# Predictions of a model fitted to DFT for possibly hypothetical materials (not first-principles results)

We ran ML-r²SCAN, quasi-harmonic to first order on orthorhombic Y₅IrGe₂ (Imm2, #44) and found that its average linear CTE at 300 K (r2SCAN) is 11.0 ×10⁻⁶ K⁻¹.
When cubic MnCuCoSi (F4̄3m, #216) is calculated with ML-r²SCAN, the direction-averaged coefficient of linear thermal expansion (CLTE) at 300 K is 12.7 ×10⁻⁶ K⁻¹.
When ScMoN2 (P4/mmm) is calculated with ML-r²SCAN, the direction-averaged coefficient of linear thermal expansion (CLTE) at 300 K is 7.0 ×10⁻⁶ K⁻¹.
We ran ML-r²SCAN+rVV10, quasi-harmonic to first order on hexagonal Ti₂MnCo₃ (P6₃/mmc, #194) and found that its average linear CTE at 300 K (r2SCAN) is 9.7 ×10⁻⁶ K⁻¹.